Machine-learning estimates, not calculations

- wurtzite GaN (space group P63mc), Sc on Ga's site next to interstitial N: estimated HSE06 binding energy when E_F lies at the valence band's top 0.26 eV
- monoclinic HfO2 (space group P21/c), In_Hf substitutional defect as a nearest neighbour of a vacant Hf site: ML-predicted HSE06 binding energy (positive if they attract) (between neutral defects) 0.8 eV
- 4H-SiC, Be_C-N_i pair: ML-predicted HSE06 fixed-charge binding energy for Be_C(+1) + N_i(+2) → Be_C–N_i(+3) 3.83 eV
- β-Ga2O3, Mg_Ga-Ga_i complex: ML-predicted HSE06 binding energy of the neutral pair 4.17 eV
- diamond cubic Si (space group Fd-3m), Cl_i-Ni_i complex: ML-HSE06 binding energy for E_F pinned at the valence band's top 0.27 eV
- α-Al2O3 (space group R-3c), single Sr atom replacing Al with K at a site normally held by Al as its nearest neighbour: ML-estimated HSE06 charge-conserving binding energy for K_Al(0) + Sr_Al(-1) → K_Al–Sr_Al(-1) 1.21 eV
- HfZrO4 (space group Pc), Ge_Hf-S_O pair, an ordered alloy: estimated HSE06 binding energy with pair and constituents neutral 1.38 eV